Machine-learning estimates for known or invented materials (not simulated directly).

With ML-DFT (r2SCAN), we obtain for TaLaSr2O6(1 1 1) surface [C2/m] a filled surface states above valence top of 0.210 eV. With ML-DFT (r2SCAN), we obtain for the (100) surface of BaCd2Au6Se12O48 [C2/m] a filled surface states above valence top of 0.350 eV. Calculations on the (210) surface of Sr2SeO4 [Pnma] with ML-r2SCAN+U yield a filled surface states above valence top of 0.288 eV. Calculations on Ca5Sb3O12F(1 0 0) surface [P-1] with ML-DFT (r2SCAN) yield a filled surface states above valence top of 0.469 eV. With ML-DFT (r2SCAN), we obtain for BaC2(1 1 1) surface [C2/c] a filled surface states above valence top of 0.270 eV. Calculations on BeMg5O6(1 3 1) surface [C2/m] with ML-r2SCAN+U yield a filled surface states above valence top of 0.188 eV. With ML-DFT (r2SCAN), we obtain for the (310) surface of Ag2Zr(SO3)2F2 [Cmce] a filled surface states above valence top of 0.450 eV. Calculations on the (010) surface of Sr2TiO4 [Pnma] with ML-DFT (r2SCAN) yield a filled surface states above valence top of 0.377 eV.